ML estimates for possibly hypothetical materials.

With ML-r²SCAN+rVV10, we obtain for 32GeO₂·31ZnO·19SnO₂·18HfO₂ glass (remark: a learned potential made the glass) an elastic modulus (E) of 102 GPa.
With ML-r²SCAN+rVV10, we obtain for a (001)-oriented Nb₅Te₄ surface [I4/m] a vacuum work function of 3.96 eV.
With ML-HSE06 hybrid DFT, we obtain for Si₀.₈₇Mg₀.₁₃O₁.₆₂₈N₀.₁₆₁ glass (remark: a learned potential made the glass) a predicted energy gap including band tails of 5.08 eV.
With ML-r2SCAN meta-GGA, we obtain for the interface between Fe₃W and a-SiO₂ (remark: a learned potential made the glass) a rigid work of separation of 1.64 J m⁻².
Calculations on Im-3m Na(100) on Cmc21 Rb2S3(110) with ML-r²SCAN+rVV10 (remark: this method failed a lab check) yield a work of interfacial separation of 0.50 J m⁻².
Calculations on dilute-limit Fe incorporation in hafnium metal (Hf) [P6₃/mmc] with ML-r2SCAN meta-GGA yield a solution enthalpy referenced to the pure solute element of 1.12 eV.
With ML-r2SCAN meta-GGA, we obtain for the (In_Mo + Mo_In) defect complex in B₂In₂MoNi₇Pt₂ [P4/mbm] (charge: 0) an antisite pair formation energy (nearby sites) of 0.83 eV.
Calculations on C₂MgO₆Sr [Pmc2₁] with ML-r²SCAN+rVV10 yield a shear modulus μ of 37.9 GPa.
With ML-r2SCAN meta-GGA, we obtain for a neutral vacant Ga site in As₄Ga₁₀Se₁₆Zn [Pm] (gallium-rich environment) a defect formation enthalpy ΔHf of 1.83 eV.
Calculations on Mg₀.₅₁Si₀.₄₉O₀.₆₅₄N₀.₅₅₇ glass with ML-r2SCAN meta-GGA (remark: a learned potential made the glass) yield a static dielectric constant of 9.2.
With ML-r²SCAN+rVV10, we obtain for Ag₃NaSe₄Zr [P-43m] (remark: without LO-TO splitting) a highest phonon wavenumber at q = 0 (without LO–TO splitting) of 265 1/cm.
Calculations on Rb migration by the interstitial mechanism in Rb2AuAsS4 [P21/m] (charge: 2, path: the easiest) with ML-r²SCAN+rVV10 on a learned potential's paths yield a diffusion barrier of 0.29 eV.